Approximate values from a learned model for known or invented materials (not first-principles results)

melt-quenched amorphous silicon aluminum oxynitride (Al/(Si+Al) = 0.41, N/(N+O) = 0.5) by ML-r2SCAN+rVV10 (remark: a learned potential made the glass) -> density 2.93 g/cm³
film of Ru3Sc on Al2O3 by ML-DFT (r2SCAN) (remark: a learned potential made the glass) -> unrelaxed work of separation 2.92 J/m²